Source of all values: a machine-learned model estimating the named method's output, not calculations or measurements. Some random noise has been added.

In the case of a complex of scandium substituting for strontium and antimony substituting for strontium in tetragonal SrTiO3, the binding energy (neutral pair from neutral constituents, isolated defects minus complex) from ML-hybrid DFT (HSE06) is about 0.4 eV.
Modelling V$_{\mathrm{O}}$-Bi$_{\mathrm{O}}$ in cubic yttrium(III) oxide (Ia-3) with ML-hybrid DFT (HSE06), one finds that the binding energy (positive if they attract) (between neutral defects) is 3.8 eV.
With ML-r²SCAN+rVV10, the relaxed film-substrate work of separation for the W (110)/Si-terminated Ti₃SiC₂ (0001) (312 MAX structure) junction incorporating a sheet density of 1.1e15 F atoms per cm² (remark: this method has passed no lab check, and failed one on pairs that react) is about 1.4 J/m^2.
Within ML-hybrid DFT (HSE06), the interstitial binding energy (relative to the existing neutral cluster and a distant neutral interstitial, positive if bound) for the defect in α-Ge made by adding interstitial Cr to a vacancy decorated with three N on adjacent substitutional sites comes to 3.0 eV.
As for a H interstitial defect next to Cu at a substitutional site in α-Ge, the binding energy Eb (neutral pair from neutral constituents, positive if bound) with ML-hybrid DFT (HSE06) comes out at about 1.4 eV.
For the Fe (110)/PdCoO₂ (011̄2) (delafossite structure) interface with O at 3/4 monolayer coverage (remark: not checked against measurements), the relaxed separation work (lower of the values for leaving the impurity on the film or on the substrate) expected from ML-DFT (r2SCAN) is about 0.7 J/m^2.
In this work, the interfacial dopant segregation energy for the Zr₃In (relaxed from COD 1539279)/Si (100) heterointerface hosting the Zn_i defect (remark: an idealized interface) at the ML-DFT (r2SCAN) level is -2.43 eV.
The ML-hybrid DFT (HSE06) result for the sequential binding energy (energy with which the preformed neutral cluster holds one further neutral interstitial) of the Co_i defect added to a complex of one vacancy and two In on adjoining lattice sites in Si is about 2.1 eV.
Q: What is the ML-hybrid DFT (HSE06) E_bind (neutral pair from neutral constituents, positive if bound) for the Au-Fe pair (AuSi–FeSi) in zinc-blende Si0.5Ge0.5 (ordered mixed crystal)? A: 0.3 eV.
[ML-hybrid DFT (HSE06)] The binding energy (positive = bound) for neutral pair from neutral constituents for S(i)-Ru(i) in θ-alumina (C2/m) is about 4.4 eV.
For reference, the ML-DFT (r2SCAN) segregation energy (negative when the best interface site is more stable than a site inside the semiconductor) for substitutional Al sitting between the Cr film and the Ge (100) surface (remark: an idealized interface) is -0.5 eV.
The pairing energy (positive = bound) for neutral pair from neutral constituents obtained with ML-hybrid DFT (HSE06) for Sb on O's site next to interstitial Co in rutile TiO2 (P42/mnm) is 0.9 eV.
What does ML-DFT (r2SCAN) give for the minimum segregation energy (interface minus semiconductor interior, at the most favourable site) of the Nb interstitial located at the Ge (111)/CoSi₂ boundary (remark: an idealized interface)? -2.8 eV.
